Surrogate-model predictions

Compound	System	Method	Result
diamond-cubic Ge	1NN complex of the As-on-Ge substitution with Na substituting for Ge	ML-estimated HSE06	binding energy (attraction positive) for As_Ge(+1) + Na_Ge(-3) → As_Ge–Na_Ge(-2) 1.36 eV
zinc-blende InP	Sn at an In site next to Te in place of one P atom	estimated HSE06	binding energy in the neutral charge state -0.42 eV
4H-SiC	one Sr atom in place of a host C atom as a nearest neighbour of a single Ga atom replacing Si	ML-predicted HSE06	complex binding energy for total charge -2 -0.07 eV
Hf0.5Zr0.5O2 in hafnia's polar orthorhombic form, with Hf and Zr in alternate (001) planes	Li on the Zr sublattice with W at a site normally held by Hf as its nearest neighbour	ML-predicted HSE06	binding energy of the pair in charge state -1 1.43 eV
zinc-blende ZnSe	Si at a Zn site paired with a missing Se atom	surrogate HSE06	binding energy (positive if they attract) (Si_Zn(0) + v_Se(0) → Si_Zn–v_Se(0)) 1.51 eV
θ-Al2O3	single Cl atom replacing O as a nearest neighbour of one Sc atom in place of a host Al atom	surrogate HSE06	E_B (neutral) 0.43 eV
m-HfO2	nearest-neighbour configuration of the Be_i defect and Cu on the Hf sublattice	ML-HSE06	equilibrium binding energy at mid-gap 2.67 eV
In0.5Ga0.5As, with In and Ga in alternate (001) planes (the real alloy is mostly random)	V_Ga-Li_i pair	surrogate HSE06	energy gain upon v_Ga(-3) + Li_i(+1) → v_Ga–Li_i(-2) 1.5 eV